Rough figures, taken from calculations and perturbed at random.

For S on O's site next to a vacancy of Ga in β-Ga2O3 (C2/m) (remark: S_O–v_Ga can rearrange into a lower defect; v_Ga can rearrange into a lower defect), we find the approximate r²SCAN complex binding energy ((S_O–V_Ga)⁻ formed from S_O⁰ + V_Ga⁻, isolated defects minus complex) to be 2.4 eV.
Using approximate r²SCAN, we find that the activation barrier for 3D migration (upper bound) for Zr migration by the interstitial mechanism in AlN (P63mc, wurtzite, charge +2) is about 2.34 eV.
Going by approximate r2SCAN+rVV10 with HSE06 band edges, the conduction-band offset (BaNiO₃ minus Fe₂O₃) for a film of hexagonal BaNiO₃ (101̄0) on rhombohedral Fe₂O₃ (011̄2) should be -0.54 eV.
When C on B's site next to O on N's site in h-BN (P63/mmc) is treated with approximate r²SCAN, the complex binding energy ((C_B–O_N)⁺ formed from C_B⁰ + O_N⁺, isolated defects minus complex) is -0.5 eV.
The predicted valence-band offset (AlInP₂ minus Cu₂S) for a film of tetragonal AlInP₂ (100) [zincblende (110)] on tetragonal Cu₂S (100), using approximate r2SCAN+rVV10 with HSE06 band edges, is about 0.01 eV.
Approximate HSE06 + spin-orbit coupling conduction-band offset (In₀.₃₁₂₅Al₀.₆₈₇₅Sb minus In₀.₂₅Al₀.₄₃₇₅Ga₀.₃₁₂₅Sb) for the In₀.₂₅Al₀.₄₃₇₅Ga₀.₃₁₂₅Sb–InAlSb (In content 31.25%) heterointerface on a (001) GaSb substrate: 0.0 eV.
For the AlGaP (Al content 81.25%)–AlP heterointerface on a (110) AlP substrate, we find the approximate HSE06 + spin-orbit coupling valence-band offset (Al₀.₈₁₂₅Ga₀.₁₈₇₅P minus AlP) to be 0.1 eV.
In the approximate HSE06 description of a Cl substitutional on Se adjacent to a Cl substitutional on Se (Cl_Se–Cl_Se) in zinc-blende ZnSe (remark: the host may rearrange around Cl_Se–Cl_Se(0)), the complex binding energy (neutral pair from neutral constituents, isolated defects minus complex) is 0.32 eV.
In the case of an O substitutional on N adjacent to an As substitutional on N (O_N–As_N) in hexagonal gallium nitride, the complex binding energy (Fermi level at the conduction band minimum, isolated defects minus complex) from approximate HSE06 is about 0.14 eV.
As for Te solute in Au at 700 K, the free energy of grain boundary segregation with approximate r²SCAN comes out at about -0.32 eV.
